# Approximate values from a learned model for possibly hypothetical materials

When amorphous SiO2/HfO2 with an oxide layer of 75% Sm and 25% Lu is calculated with ML-DFT-r2SCAN (remark: a learned potential made the glass; this method failed a lab check; the HfO2 is largely crystalline), the threshold voltage shift ΔV$_{th}$ is -0.431 V.
When strontium orthoplumbate (Sr$_{2}$PbO$_{4}$) [Pbam, no. 55] is calculated with ML-r²SCAN, quasi-harmonic to first order, the average linear CTE at 300 K (r2SCAN) is 11.2 ppm/K.
When amorphous indium-boron-selenium-sulfur (20 at.% In, 8 at.% B, 62 at.% Se and 10 at.% S) is calculated with ML-r²SCAN+rVV10 (remark: a learned potential made the glass), the formation energy is -0.33 eV per atom.
We ran ML-r²SCAN, quasi-harmonic to first order on K2SrBe2F8 [R-3m] and found that its average linear CTE at 300 K (r2SCAN) is 25.7 ppm/K.